ML-HSE06 + spin-orbit coupling gives In<sub>0.0625</sub>Al<sub>0.9375</sub>As<sub>0.6875</sub>Sb<sub>0.3125</sub>/AlAs<sub>1−x</sub>P<sub>x</sub> (x = 0.6875), (110) orientation, at the in-plane lattice constant of AlAs an estimated second layer's gap of 1.99 eV. ML-HSE06 + spin-orbit coupling gives In0.5625Ga0.4375As/In0.0625Al0.75Ga0.1875As0.125Sb0.875 on In0.1875Al0.8125As0.1875Sb0.8125(001) an estimated second layer's gap of 1.41 eV. ML-HSE06 + spin-orbit coupling gives AlAs<sub>1−x</sub>P<sub>x</sub> (x = 0.0625)/Al<sub>x</sub>Ga<sub>1−x</sub>As (x = 0.125), (110) orientation, at the in-plane lattice constant of Ge an estimated second layer's gap of 1.44 eV. ML-HSE06 + spin-orbit coupling gives In<sub>x</sub>Ga<sub>1−x</sub>As (x = 0.8125)/In<sub>x</sub>Al<sub>1−x</sub>As (x = 0.8125), (001) orientation, at the in-plane lattice constant of InP an estimated second layer's gap of 0.75 eV. ML-HSE06 + spin-orbit coupling gives GaAs/Al<sub>0.3125</sub>Ga<sub>0.6875</sub>As<sub>0.8125</sub>Sb<sub>0.1875</sub>, (110) orientation, at the in-plane lattice constant of InP an estimated second layer's gap of 0.97 eV. ML-HSE06 + spin-orbit coupling predicts that In0.1875Al0.25Ga0.5625As0.375P0.625/Al0.875Ga0.125As on AlP0.9375Sb0.0625(001) has an estimated second layer's gap of 1.72 eV. ML-HSE06 + spin-orbit coupling predicts that Hg<sub>0.125</sub>Zn<sub>0.5</sub>Cd<sub>0.375</sub>S/AlAs, (001) orientation, at the in-plane lattice constant of GaAs has an estimated second layer's gap of 1.99 eV. ML-HSE06 + spin-orbit coupling gives GaSb/AlAs<sub>1−x</sub>Sb<sub>x</sub> (x = 0.3125), (110) orientation, at the in-plane lattice constant of InAs<sub>0.6875</sub>P<sub>0.3125</sub> an estimated second layer's gap of 1.41 eV.